Neither calculated nor measured, every value below is a machine-learned model's estimate of what the named method would find. Some random noise has been added.

For the film-substrate work of separation (including relaxation, with the impurity remaining on the surface where it is more stable) for the TiN(001)-on-CoSi(001) interface carrying 1.3e15 atoms/cm² of P (remark: this method has passed no lab check, and failed one on pairs that react), the ML-r2SCAN+rVV10 value is 1.84 J m-2.
Based on ML-r2SCAN meta-GGA, the relaxed interfacial work of separation for Pt(001) on WO3(010) with 3.6 N atoms per square nanometre trapped beneath the film (remark: not checked against measurements) is estimated at about 0.1 J m-2.
According to ML-r2SCAN+rVV10, the relaxed film-substrate work of separation for the W(110)/LaAlO3(11-20) boundary decorated with N at a dose of 3.7e14 cm^-2 (remark: this method failed a lab check: a work of adhesion's change between two substrates) equals about 1.9 J m-2.
According to ML-r2SCAN+rVV10, the relaxed separation energy per unit area for the In(101)/Nb-terminated Nb2AlC(0001) stack with 4.0 atoms/nm² of C between the layers (remark: this method has passed no lab check, and failed one on pairs that react) equals about 2.3 J m-2.
The predicted relaxed work of separation (cost per unit area of detaching the film, with the impurity on the more favourable face) for the Pb(111)/Sr-terminated SrVO3(001) interface after the addition of 3.4e14 Cl atoms per square centimetre (remark: this method has passed no lab check, and failed one on pairs that react), using ML-r2SCAN+rVV10, is 0.53 J m-2.
Question: For Sb(0001) on TaN-terminated ε-TaN-structured TaN(11-21) with 7.9 Mn atoms per square nanometre trapped beneath the film (remark: not checked against measurements), what is the relaxed work of separation in ML-r2SCAN meta-GGA? Answer: 2.74 J m-2.
For the interfacial work of separation of the Os(0001)/rutile-structured GeO2(110) interface with 7.0 atoms/nm² of F (remark: this method failed a lab check: a work of adhesion's change between two substrates), ML-r2SCAN+rVV10 yields about 1.6 J m-2.
With the ML-r2SCAN meta-GGA functional, the work of separation (relaxed separated slabs minus the joined interface, per unit area, with the impurity on its preferred side) for NiAl(110) on Mo2C(111) with 6.1e14 atoms/cm² of F where the two meet (remark: not checked against measurements) works out to 0.7 J m-2.
ML-r2SCAN meta-GGA puts the impurity-modified work of separation for an interface holding 2.5e14 C atoms per square centimetre between Bi(0001) and CoSi2(110) (remark: not checked against measurements) at 0.66 J m-2.
Q: What is the ML-r2SCAN+rVV10 relaxed interfacial work of separation for a layer of Mo(110) on a substrate of SrO-terminated SrTiO3(001) with 11.5 atoms/nm² of C sandwiched between them (remark: this method failed a lab check: a work of adhesion's change between two substrates)? A: 0.8 J m-2.
Question: For the Co(0001)/rutile-structured TiO2(100) boundary decorated with 8.6 Cl atoms per square nanometre (remark: not checked against measurements), what is the work of separation (relaxed, with the impurity staying on whichever surface gives the lower energy) in ML-r2SCAN meta-GGA? Answer: 0.09 J m-2.
The entry for a film of Cu(001) on RuB2(110) with an amount of Mg equivalent to 2/3 ML at the interface (remark: this method has passed no lab check, and failed one on pairs that react) records the ML-r2SCAN+rVV10 relaxed work of separation as 2.81 J m-2.
If you need the relaxed separation work for an overlayer of Ba(110) on Zr-terminated ZrB2(0001) with 9.6e14 H atoms per square centimetre at the buried interface (remark: not checked against measurements), ML-r2SCAN meta-GGA gives 0.93 J m-2.
The ML-r2SCAN meta-GGA functional places the relaxed separation work for a film of Sb(0001) on LaPO4(010) with B at a dose of 9.3e14 cm^-2 at the interface (remark: not checked against measurements) at 0.1 J m-2.
Modelling an overlayer of Pd(111) on baddeleyite-structured HfO2(111) with 3.1 atoms/nm² of S at the buried interface (remark: not checked against measurements) with ML-r2SCAN meta-GGA, one finds that the relaxed work of separation is about 0.30 J m-2.
If ML-r2SCAN meta-GGA is used for the interface between In(101) and Ti5Si3(10-10) containing a sheet density of 9.7e14 B atoms per cm² (remark: not checked against measurements), the resulting relaxed separation work (lower of the values for leaving the impurity on the film or on the substrate) is 1.3 J m-2.
ML-r2SCAN+rVV10 predicts the separation energy per unit area (after relaxation, impurity kept on the side that minimizes the energy) for a layer of Au(001) on a substrate of MgO(001) with 6.3e14 Ti atoms per square centimetre sandwiched between them (remark: this method failed a lab check: a work of adhesion's change between two substrates) to be about 1.36 J m-2.
The ML-r2SCAN meta-GGA value of the work of separation (relaxed separated slabs minus the joined interface, per unit area, with the impurity on its preferred side) for Sr(111) on W2B(101) with B at a dose of 4.1e14 cm^-2 trapped beneath the film (remark: not checked against measurements) is 1.69 J m-2.
